- CrSeOF7 (space group Pnma, no. 62): ML-r2SCAN+rVV10 formation energy per atom -2.23 eV per atom
- Na5Bi6S12 (space group P-3m1, no. 164): ML-r2SCAN+rVV10 formation energy per atom -0.78 eV per atom
- MnCo2AlGe2 (space group P-3m1, no. 164): ML-r2SCAN elastic shear modulus 65 GPa
- YInAl2 (space group P4/mmm, no. 123): ML-r2SCAN, quasi-harmonic to first order mean linear thermal expansion coefficient at room temperature from r2SCAN 14.7 10⁻⁶/K
- Cu(110) [Fm-3m]/InGaP2(100) [P-4m2] [zincblende (110)] contact: ML-r2SCAN+rVV10 with HSE06 band edges (remark: this method failed a lab check) Schottky barrier to the conduction band 0.92 eV
- PtAs2O6F2 (space group P-3): ML-r2SCAN and r2SCAN+rVV10 ε_s 6.26
- a-SiO2 covered by Re3Pb: ML-r2SCAN (remark: a learned potential made the glass) work of separation with slabs frozen at the interface geometry 0.07 J/m²
- BaCoPtSn2 (space group P4/nmm): ML-r2SCAN formation energy per atom -0.51 eV per atom
- LaNi2(100) [Fd-3m]/AlInN2(010) [Pmc21] [wurtzite (10-10)] contact: ML-r2SCAN+rVV10 with HSE06 band edges (remark: this method failed a lab check) Schottky barrier to the conduction band 0.61 eV
- Sc2ZrGa (space group I4/mmm), (102) surface: ML-r2SCAN specific surface energy 1.49 J/m²
- Ni2Ge5Se2O18 (space group C2/m): ML-HSE06 predicted band gap 3.03 eV
- VNi2Te2 homobilayer: ML-r2SCAN+rVV10 (remark: this method failed a lab check) work of separation W_sep 0.381 J/m²
- NaSbO3/BaTi0.5Ge0.5O3 heterojunction, strained to Sr0.5Ca0.5SnO3 (001): an ML model of a dielectric-dependent hybrid with spin–orbit coupling (remark: this method failed a lab check) valence band offset ΔE_v (positive if lower in BaTi0.5Ge0.5O3) -0.78 eV
- melt-quenched amorphous Al-Ba-O-N (cation ratio Al:Ba = 70:30, N/(N+O) = 0.28): ML-r2SCAN+rVV10 (remark: a learned potential made the glass) formation energy relative to the pure elements -2.64 eV per atom
- In0.625Ga0.375As0.9375P0.0625/In0.5625Al0.1875Ga0.25As on InP(001): ML-HSE06 with spin–orbit coupling (remark: this method failed a lab check) conduction band offset ΔE_c (positive if lower in In0.625Ga0.375As0.9375P0.0625) 0.20 eV
- amorphous Si93Al7 oxynitride with 31% N: ML-r2SCAN (remark: a learned potential made the glass) predicted band gap including tail states 3.85 eV
- Ba3Sb2 (space group P21/c, no. 14): ML-r2SCAN+rVV10 predicted band gap 0.93 eV
- CuAl(001) [C2/m]/SrTe(100) [Fm-3m] interface: ML-r2SCAN+rVV10 (remark: this method failed a lab check) W_sep 0.97 J/m²
- SrLaZnIn (space group Immm, no. 71): ML-r2SCAN predicted band gap 0.00 eV
- Sc5Nb5Ru3O23 (space group P-421m, no. 113): ML-r2SCAN+rVV10 predicted band gap 0.77 eV
- TbCo12B6 (space group R-3m, no. 166), (0001) slab: ML-r2SCAN work function 4.11 eV
- Cs9NaV2Sn4Ge8 (space group Pca21): ML-HSE06 predicted band gap 1.27 eV
- MgRuSn2 (space group P4/mmm, no. 123): ML-r2SCAN plasma frequency 4.90 eV
- Eu3TmNi6Sb8Pd2 (space group P-3m1, no. 164): ML-r2SCAN plasma frequency 3.04 eV